These calculated values have been blurred a little, so none is exact

[approximate HSE06] wurtzite GaN, substitutional Be on the Ga site in the first coordination shell of the Fe-on-Ga substitution: energy gain upon Be_Ga(0) + Fe_Ga(0) → Be_Ga–Fe_Ga(0) = 0.57 eV
[approximate HSE06] silicon, substitutional Ga on the Si sublattice paired with a F interstitial: binding energy in the neutral charge state = 2.23 eV
[approximate HSE06] rock-salt MgO, Ti_Mg substitutional defect adjacent to the Mg monovacancy: binding energy for Ti_Mg(+2) + v_Mg(-2) → Ti_Mg–v_Mg(0) = 2.38 eV
[approximate HSE06] rutile SnO2, N_O-V_O complex (remark: N_O–v_O(+6) may not be converged; the host may rearrange around N_O–v_O(+6); N_O(+4) may not be converged; the host may rearrange around N_O(+4)): binding energy (positive if they attract) (N_O(+4) + v_O(+2) → N_O–v_O(+6)) = -1.88 eV